A fitted model's guesses for known or invented materials (not first-principles results).

When the In0.5Ga0.5P0.75Sb0.25/AlGaAs (Al fraction 0.375) heterojunction, coherently strained to (001)-oriented InP is calculated with ML-HSE06 with spin–orbit coupling (remark: this method failed a lab check), the VBO (In0.5Ga0.5P0.75Sb0.25 − Al0.375Ga0.625As) is 0.09 eV. When In0.25Ga0.75As/In0.5Al0.5As on In0.25Ga0.75As(001) is calculated with ML-HSE06 with spin–orbit coupling (remark: this method failed a lab check), the VBO (In0.25Ga0.75As − In0.5Al0.5As) is 0.21 eV. When Al0.8125Ga0.1875P/Al0.5Ga0.5P on AlP(110) is calculated with ML-HSE06 with spin–orbit coupling (remark: this method failed a lab check), the VBO (Al0.8125Ga0.1875P − Al0.5Ga0.5P) is -0.20 eV. We ran ML-HSE06 with spin–orbit coupling on the SiGe (Ge fraction 0.125)/Si heterojunction, coherently strained to (001)-oriented Si0.25Ge0.75 (remark: this method failed a lab check) and found that its VBO (Si0.875Ge0.125 − Si) is 0.06 eV. When the In0.5Ga0.5As0.0625Sb0.9375/GaSb heterojunction, coherently strained to (001)-oriented In0.125Al0.875Sb is calculated with ML-HSE06 with spin–orbit coupling (remark: this method failed a lab check), the VBO (In0.5Ga0.5As0.0625Sb0.9375 − GaSb) is -0.02 eV. When the InAlSb (In fraction 0.625)/InAlSb (In fraction 0.75) heterojunction, coherently strained to (001)-oriented GaSb is calculated with ML-HSE06 with spin–orbit coupling (remark: this method failed a lab check), the VBO (In0.625Al0.375Sb − In0.75Al0.25Sb) is -0.09 eV. We ran ML-HSE06 with spin–orbit coupling on the InAlP (In fraction 0.9375)/SiGe (Ge fraction 0.96875) heterojunction, coherently strained to (110)-oriented Si0.78125Ge0.21875 (remark: this method failed a lab check) and found that its VBO (In0.9375Al0.0625P − Si0.03125Ge0.96875) is -0.81 eV. We ran ML-HSE06 with spin–orbit coupling on the In0.5Al0.125Ga0.375As/CdS heterojunction, coherently strained to (001)-oriented GaSb (remark: this method failed a lab check) and found that its VBO (In0.5Al0.125Ga0.375As − CdS) is 1.24 eV. We ran ML-HSE06 with spin–orbit coupling on the In0.125Al0.4375Ga0.4375N/AlGaN (Al fraction 0.375) heterojunction, coherently strained to (0001)-oriented Al0.1875Ga0.8125N (remark: this method failed a lab check) and found that its VBO (In0.125Al0.4375Ga0.4375N − Al0.375Ga0.625N) is 0.14 eV. We ran ML-HSE06 with spin–orbit coupling on the In0.5Al0.1875Ga0.3125As/Al0.1875Ga0.8125As0.25Sb0.75 heterojunction, coherently strained to (001)-oriented In0.25Al0.75As (remark: this method failed a lab check) and found that its VBO (In0.5Al0.1875Ga0.3125As − Al0.1875Ga0.8125As0.25Sb0.75) is -0.74 eV. We ran ML-HSE06 with spin–orbit coupling on the In0.6875Al0.1875Ga0.125As0.6875P0.3125/InPSb (Sb fraction 0.375) heterojunction, coherently strained to (001)-oriented GaSb (remark: this method failed a lab check) and found that its VBO (In0.6875Al0.1875Ga0.125As0.6875P0.3125 − InP0.625Sb0.375) is -0.23 eV. When the InGaAs (In fraction 0.75)/InP heterojunction, coherently strained to (110)-oriented In0.25Ga0.75As is calculated with ML-HSE06 with spin–orbit coupling (remark: this method failed a lab check), the VBO (In0.75Ga0.25As − InP) is 0.54 eV. When the InGaAs (In fraction 0.75)/In0.4375Ga0.5625As0.75Sb0.25 heterojunction, coherently strained to (001)-oriented In0.375Ga0.625As is calculated with ML-HSE06 with spin–orbit coupling (remark: this method failed a lab check), the VBO (In0.75Ga0.25As − In0.4375Ga0.5625As0.75Sb0.25) is -0.25 eV. When the Cd0.1875Mg0.8125S0.3125Se0.6875/AlGaAs (Al fraction 0.9375) heterojunction, coherently strained to (001)-oriented GaAs is calculated with ML-HSE06 with spin–orbit coupling (remark: this method failed a lab check), the VBO (Cd0.1875Mg0.8125S0.3125Se0.6875 − Al0.9375Ga0.0625As) is -1.31 eV. We ran ML-HSE06 with spin–orbit coupling on the InP/GeSn (Sn fraction 0.125) heterojunction, coherently strained to (001)-oriented Si0.03125Ge0.84375Sn0.125 (remark: this method failed a lab check) and found that its VBO (InP − Ge0.875Sn0.125) is -0.98 eV. We ran ML-HSE06 with spin–orbit coupling on Al0.5625Ga0.4375As0.375P0.625/GaAs0.3125P0.6875 on In0.25Ga0.75As(001) (remark: this method failed a lab check) and found that its VBO (Al0.5625Ga0.4375As0.375P0.625 − GaAs0.3125P0.6875) is -0.32 eV. When the GaSb/MgSSe (Se fraction 0.8125) heterojunction, coherently strained to (110)-oriented GaSb is calculated with ML-HSE06 with spin–orbit coupling (remark: this method failed a lab check), the VBO (GaSb − MgS0.1875Se0.8125) is 2.40 eV. We ran ML-HSE06 with spin–orbit coupling on the MgTe/In0.8125Al0.1875P0.6875Sb0.3125 heterojunction, coherently strained to (001)-oriented In0.75Al0.25As (remark: this method failed a lab check) and found that its VBO (MgTe − In0.8125Al0.1875P0.6875Sb0.3125) is -0.73 eV. We ran ML-HSE06 with spin–orbit coupling on In0.0625Al0.9375N/Mg0.3125Cd0.1875Zn0.5O on ZnO(0001) (remark: this method failed a lab check) and found that its VBO (In0.0625Al0.9375N − Mg0.3125Cd0.1875Zn0.5O) is -0.24 eV. When the InAlAs (In fraction 0.625)/InGaAs (In fraction 0.875) heterojunction, coherently strained to (001)-oriented InP is calculated with ML-HSE06 with spin–orbit coupling (remark: this method failed a lab check), the VBO (In0.625Al0.375As − In0.875Ga0.125As) is -0.27 eV. We ran ML-HSE06 with spin–orbit coupling on the ZnSTe (Te fraction 0.5)/MgS heterojunction, coherently strained to (001)-oriented InP (remark: this method failed a lab check) and found that its VBO (ZnS0.5Te0.5 − MgS) is 1.93 eV. When the HgCdS (Hg fraction 0.375)/CdMgSe (Cd fraction 0.3125) heterojunction, coherently strained to (110)-oriented InP is calculated with ML-HSE06 with spin–orbit coupling (remark: this method failed a lab check), the VBO (Hg0.375Cd0.625S − Cd0.3125Mg0.6875Se) is 0.18 eV. When Ge/GaAs0.25P0.75 on GaP(001) is calculated with ML-HSE06 with spin–orbit coupling (remark: this method failed a lab check), the VBO (Ge − GaAs0.25P0.75) is 1.09 eV. We ran ML-HSE06 with spin–orbit coupling on the In0.375Ga0.625As0.8125Sb0.1875/Zn0.3125Cd0.1875Mg0.5Se heterojunction, coherently strained to (001)-oriented InP (remark: this method failed a lab check) and found that its VBO (In0.375Ga0.625As0.8125Sb0.1875 − Zn0.3125Cd0.1875Mg0.5Se) is 1.53 eV. We ran ML-HSE06 with spin–orbit coupling on the SiGe (Ge fraction 0.4375)/SiGe (Ge fraction 0.5) heterojunction, coherently strained to (001)-oriented Si0.625Ge0.375 (remark: this method failed a lab check) and found that its VBO (Si0.5625Ge0.4375 − Si0.5Ge0.5) is -0.06 eV. When the ZnTe/AlAs heterojunction, coherently strained to (001)-oriented In0.5Al0.5As is calculated with ML-HSE06 with spin–orbit coupling (remark: this method failed a lab check), the VBO (ZnTe − AlAs) is 0.50 eV. When the InAlN (In fraction 0.25)/InAlN (In fraction 0.1875) heterojunction, coherently strained to (0001)-oriented GaN is calculated with ML-HSE06 with spin–orbit coupling (remark: this method failed a lab check), the VBO (In0.25Al0.75N − In0.1875Al0.8125N) is 0.11 eV. We ran ML-HSE06 with spin–orbit coupling on the Ge/InAlAs (In fraction 0.25) heterojunction, coherently strained to (001)-oriented GaSb (remark: this method failed a lab check) and found that its VBO (Ge − In0.25Al0.75As) is 0.93 eV. When the AlPSb (Sb fraction 0.4375)/Ge heterojunction, coherently strained to (001)-oriented In0.0625Ga0.9375As is calculated with ML-HSE06 with spin–orbit coupling (remark: this method failed a lab check), the VBO (AlP0.5625Sb0.4375 − Ge) is -0.70 eV. When the AlPSb (Sb fraction 0.875)/InAlSb (In fraction 0.125) heterojunction, coherently strained to (110)-oriented Al0.375Ga0.625Sb is calculated with ML-HSE06 with spin–orbit coupling (remark: this method failed a lab check), the VBO (AlP0.125Sb0.875 − In0.125Al0.875Sb) is -0.19 eV. When the In0.1875Al0.0625Ga0.75As/InGaP (In fraction 0.4375) heterojunction, coherently strained to (001)-oriented Al0.375Ga0.625As is calculated with ML-HSE06 with spin–orbit coupling (remark: this method failed a lab check), the VBO (In0.1875Al0.0625Ga0.75As − In0.4375Ga0.5625P) is 0.51 eV. We ran ML-HSE06 with spin–orbit coupling on the SiGe (Ge fraction 0.90625)/SiGe (Ge fraction 0.5625) heterojunction, coherently strained to (001)-oriented Si0.96875Sn0.03125 (remark: this method failed a lab check) and found that its VBO (Si0.09375Ge0.90625 − Si0.4375Ge0.5625) is 0.37 eV.